# Machine-learning estimates for possibly hypothetical materials

Task: estimate the ML-r2SCAN+rVV10 result for Li(110) on CaWO4(001) (scheelite structure) (remark: this method failed a lab check).
Answer: work of separation 0.9 J/m²

Task: estimate the ML-HSE result for Mg at the Al position (MgAl) in monocalcium aluminate in #14 (remark: further charges may be stable).
Answer: transition level above valence band (0/-1) 1.3 eV

Task: estimate the ML-HSE06+SOC result for AlP/In0.5Al0.5As0.5625Sb0.4375 on GaSb(110) (remark: this method failed a lab check).
Answer: hole barrier from the first layer into the second -0.5 eV

Q: What does ML-r2SCAN+rVV10, quasi-harmonic to first order give for ordered Ge1.5Sn0.5P in #12?
A: The mean linear thermal expansion at 300 K by r2SCAN is 6 10⁻⁶/K.

Task: estimate the ML-r2SCAN+rVV10 result for the Au2Zn3(100) surface in #43.
Answer: work function 4.6 eV

Q: What does ML-r2SCAN+rVV10 give for gold dissolved at low concentration in carbon in #194?
A: The heat of solution from its element is 7.2 eV.

Q: What does ML-r²SCAN give for the palladium–platinum anti-site defect pair in CoPd2Pt2 in #139 (charge: 0)?
A: The energy to exchange two nearby atoms is 0.2 eV.

Q: What does ML-r2SCAN+rVV10 with HSE06 band edges give for P21/m ZrS3(001) on Pnma SrZnO2(101)?
A: The valence offset (film less substrate) is -1.0 eV.